Machine-learning estimates, not calculations

Formula & Theory & Remark & Interfacial work of separation [J/m2] \\
\hline
orthorhombic Cu2GeTe3 (101)/hexagonal PdTe (0001) interface & estimated r2SCAN+rVV10 & - & 1.22 \\
body-centered cubic Mo (100)/tetragonal Mn2Au (110) interface & estimated r2SCAN+rVV10 & - & 3.36 \\
orthorhombic YSi (010)/hexagonal AcCl3 (10-10) interface & estimated r2SCAN+rVV10 & this method failed a lab check: work of separation & 0.46 \\
CrB-type NiB (111)/δ-TaNi3 (001) interface & estimated r2SCAN+rVV10 & - & 4.12 \\
CsCl-type YAg (110)/hexagonal Sr (0001) interface & estimated r2SCAN+rVV10 & - & 1.27 \\
tetragonal Zr3GeO8 (001)/scheelite-type CaWO4 (001) interface & estimated r2SCAN+rVV10 & - & 2.33 \\
P21/c Pt5Se4(001) on Pm-3m ScRh3(111) & estimated r2SCAN+rVV10 & - & 2.47 \\
tetragonal La2O2Te (102)/rhombohedral GeSb2Te4 (0001) interface & estimated r2SCAN+rVV10 & - & 0.39 \\
3C-Ag (111)/tetragonal TiGa3 (101) interface & estimated r2SCAN+rVV10 & - & 2.24 \\
orthorhombic Ag5SbS4 (010)/trigonal CaMg2As2 (0001) interface & estimated r2SCAN+rVV10 & - & 0.54 \\
NaCl-type InTe (100)/orthorhombic Cu3Ge (100) interface & estimated r2SCAN+rVV10 & - & 1.05 \\
cubic Ca (110)/cubic LaMg2 (110) interface & estimated r2SCAN+rVV10 & - & 1.3 \\
orthorhombic SrH2 (011)/orthorhombic Y3TaO7 (100) interface & estimated r2SCAN+rVV10 & - & 1.25 \\
cubic VN (100)/trigonal Te (10-10) interface & estimated r2SCAN+rVV10 & this method failed a lab check: work of separation & 0.74 \\
Fm-3m NiSi2(110) on R-3m PtCoO2(0001) & estimated r2SCAN+rVV10 & - & 5.55 \\
L12 ScRh3 (100)/rhombohedral KLaO2 (0001) interface & estimated r2SCAN+rVV10 & this method failed a lab check: work of separation & 0.61 \\
hexagonal Ru (10-11)/orthorhombic Pd3B (110) interface & estimated r2SCAN+rVV10 & - & 4.28 \\
face-centered cubic Pd (100)/cubic MgSe2 (100) interface & estimated r2SCAN+rVV10 & this method failed a lab check: work of separation & 1.97 \\
Na (110)–FeB-type TiB (210) interface & estimated r2SCAN+rVV10 & this method has passed no lab check, and failed one on pairs that react & 1.25 \\
P63/mmc Pt2Si3(10-10) on Fm-3m LuS(100) & estimated r2SCAN+rVV10 & - & 1.85 \\
Ni (111)–orthorhombic perovskite-type NaTaO3 (120) interface & estimated r2SCAN+rVV10 & this method failed a lab check: a work of adhesion's change between two substrates & 1.12 \\
tetragonal MnPd (101)/rhombohedral PtTe (0001) interface & estimated r2SCAN+rVV10 & - & 1.52 \\
AgMg (110)–scheelite-type CaMoO4 (001) interface & estimated r2SCAN+rVV10 & this method failed a lab check: a work of adhesion's change between two substrates & 0.69 \\
tetragonal Hf3Te2 (001)/orthorhombic CaAg (001) interface & estimated r2SCAN+rVV10 & - & 0.96 \\
NaCl-type PaN (100)/polar orthorhombic ZrO2 (110) interface & estimated r2SCAN+rVV10 & this method failed a lab check: work of separation & 1.88 \\
monoclinic CuAl (001)/cubic Ti2C (100) interface & estimated r2SCAN+rVV10 & - & 3.01 \\
CrSi2-type NbGe2 (10-11)/C54 RuAl2 (101) interface & estimated r2SCAN+rVV10 & this method failed a lab check: work of separation & 2.92 \\
P4/mmm TiAl(101) on Fm-3m NiSi2(111) & estimated r2SCAN+rVV10 & - & 2.88 \\
Pm-3m AuZn(100) on R-3m B6As(01-12) & estimated r2SCAN+rVV10 & this method failed a lab check: work of separation & 2.46 \\
orthorhombic ScGe (010)/orthorhombic Bi2TeO5 (100) interface & estimated r2SCAN+rVV10 & this method failed a lab check: work of separation & 1.37 \\
orthorhombic ThS2 (100)/B3 AlSb (100) interface & estimated r2SCAN+rVV10 & - & 0.94 \\
I4/mmm Pt2Si(100) on Imma NiFe2O4(100) [spinel (110)] & estimated r2SCAN+rVV10 & this method failed a lab check: work of separation & 1.69 \\